Surrogate-model predictions

Crystal & Functional & Remark & Work of separation W$_{sep}$ [J m-2] \\
\hline
NbN(100) (Fm$\bar{3}$m)/Ba$_2$CaWO$_6$(110) (I4/m) junction & surrogate r2SCAN+rVV10 & this method failed a lab check: work of separation & 2.15 \\
Ag(111) (Fm$\bar{3}$m)/BeTe(110) (F$\bar{4}$3m) junction & surrogate r2SCAN+rVV10 & this method failed a lab check: work of separation & 0.69 \\
HfIr$_3$(100) (Pm$\bar{3}$m)/W$_2$B(001) (I4/mcm) junction & surrogate r2SCAN+rVV10 & - & 7.44 \\
NbAu$_2$(10$\bar{1}$1) (P6/mmm)/SnO$_2$(101) (P4$_2$/mnm) junction & surrogate r2SCAN+rVV10 & this method failed a lab check: work of separation & 2.56 \\
PtSb(10$\bar{1}$1) (P6$_3$/mmc)/Bi$_2$OS$_2$(001) (P4/nmm) junction & surrogate r2SCAN+rVV10 & this method failed a lab check: work of separation & 0.73 \\
NbAu$_2$(10$\bar{1}$0) (P6/mmm)/Te(10$\bar{1}$0) (P3$_1$21) junction & surrogate r2SCAN+rVV10 & this method failed a lab check: work of separation & 2.81 \\
Cr$_2$AlC(0001) (P6$_3$/mmc)/TiIr$_3$(110) (Pm$\bar{3}$m) junction & surrogate r2SCAN+rVV10 & - & 5.54 \\
Pd$_7$Se$_4$(110) (P2$_1$2$_1$2)/RbLaSe$_2$(10$\bar{1}$4) (R$\bar{3}$m) junction & surrogate r2SCAN+rVV10 & this method failed a lab check: work of separation & 0.92 \\
PdGa(100) (P2$_1$3)/YNi$_2$(100) (Fd$\bar{3}$m) junction & surrogate r2SCAN+rVV10 & - & 3.26 \\
Bi(01$\bar{1}$2) (R$\bar{3}$m)/C(0001) (P6$_3$/mmc) junction & surrogate r2SCAN+rVV10 & - & 0.29 \\
Fm-3m TiN(100) on Cmcm LaRh(001) & surrogate r2SCAN+rVV10 & - & 1.57 \\
FeAl$_6$(001) (Cmcm)/Co$_2$MnSn(111) (Fm$\bar{3}$m) junction & surrogate r2SCAN+rVV10 & - & 4.34 \\
Ba$_3$SiO$_5$(110) (I4/mcm)/CoSb$_3$(110) (Im$\bar{3}$) junction & surrogate r2SCAN+rVV10 & - & 1.24 \\
YB$_6$(111) (Pm$\bar{3}$m)/Ti$_5$Te$_4$(100) (I4/m) junction & surrogate r2SCAN+rVV10 & - & 0.61 \\
BaSnO$_3$(110) (Pm$\bar{3}$m)/Bi$_2$O$_2$Se(103) (I4/mmm) junction & surrogate r2SCAN+rVV10 & - & 1 \\
F-43m AlSb(110) on Fm-3m SrS(100) & surrogate r2SCAN+rVV10 & - & 0.51 \\
MgTiO$_3$(10$\bar{1}$4) (R$\bar{3}$)/Ca$_2$Si(001) (Pnma) junction & surrogate r2SCAN+rVV10 & - & 1.59 \\
Pnnm RuP2(010) on I-42d AgGaSe2(103) & surrogate r2SCAN+rVV10 & - & 1.23 \\
Fm-3m Ag(100) on Fdd2 Sr3P4(100) & surrogate r2SCAN+rVV10 & this method failed a lab check: work of separation & 1.27 \\
P4/mmm PdHg(101) on P42/mnm IrO2(100) & surrogate r2SCAN+rVV10 & - & 1.4 \\
V$_3$S(100) (I$\bar{4}$2m)/Pd$_2$B(010) (Pnnm) junction & surrogate r2SCAN+rVV10 & - & 2.98 \\
PdGa(100) (P2$_1$3)/PtTe$_2$(0001) (P$\bar{3}$m1) junction & surrogate r2SCAN+rVV10 & - & 1.02 \\
P6/mmm AlB2(10-11) on I-4 Zr3Te(101) & surrogate r2SCAN+rVV10 & - & 2.54 \\
Pm-3m HoMg(100) on Pnma ThS2(100) & surrogate r2SCAN+rVV10 & this method failed a lab check: work of separation & 2.21 \\